Sr3In3Sb4P3O9 in Fmm2, no. 42 was studied in ML-r2SCAN+rVV10, where its effective mass of holes in the c direction equals 1.05 m0.
Within ML-r²SCAN, PtGe2O6 in P42/mnm, no. 136 is found to have an ionic contribution to the dielectric constant of 6.5.
Within ML-r²SCAN, CsMg(SO4)F in C2/c, no. 15 is found to have an electron Fröhlich coupling constant of 3.9.
Within ML-r²SCAN, Ba2InAlO5 in Imma, no. 74 (at 300 kelvin) is found to have a frequency ω at which the normalized cumulative κ_L reaches 50% of 62.5 1/cm.
ZrNbMn2 in P4/mmm, no. 123 was studied in ML-r²SCAN, where its avg. Im ε_inter for λ from 800 to 2500 nm equals 30.7.
Within ML-r²SCAN, Zr3AuCu2 in Cmmm is found to have a spin polarization of the current of -14 %.
YPdAgP2 in I-4m2, no. 119 was studied in ML-r²SCAN, where its D(E_F) equals 0.267 per eV per atom.
Within ML-r²SCAN, Sr2NiPt3I4 in Fmmm is found to have a ratio of bulk modulus to shear modulus of 2.88.
RbGdTi2O6 in Pmn21 was studied in ML-r2SCAN+U, where its largest atomic magnetic moment equals 6.8 Bohr magnetons.
Within ML-r2SCAN+rVV10 with HSE06 band edges, Fm-3m RbCl(100) on Pmn21 Te2SO7(110), fit 4 is found to have a CBM of RbCl relative to Te2SO7 of 2.04 eV.
Ca3Pd8Au in R-3m, no. 166 was studied in ML-r²SCAN, where its hyperbolic window width equals 0.000 eV.
AgVF6 in P-1, no. 2 was studied in ML-HSE, where its electronic contribution to the polarizability equals 10.6 Å³ per formula unit.
Within ML-HSE, VAsO5 in P21/m, no. 11 is found to have a predicted E_gap with SO coupling of 3.39 eV.
Within ML-r2SCAN+rVV10, KSr2IrO6 in P21/c, no. 14 is found to have a magnetic energy difference ΔE = E_other − E_FM (lowest-energy other order) of -3 meV per magnetic atom.
La2Sc6SnGe3S16 in R3, no. 146 was studied in ML-r2SCAN+rVV10 shifted to the HSE06 gap, where its static refractive index n(0) equals 2.78.
Ba2SnS4 in Pnma was studied in ML-r2SCAN+rVV10, where its formation energy per atom including spin-orbit coupling equals -1.68 eV/atom.